Estimates for ideal, clean interfaces

[estimated r²SCAN+rVV10] Fm-3m Al(111) on P6/mmm ScB2(10-11): interfacial work of separation = 2.38 J m⁻²
[estimated r²SCAN+rVV10] Ag(100) [Fm-3m] on Nb5N6(10-10) [P63/mcm]: interfacial work of separation = 2.26 J m⁻²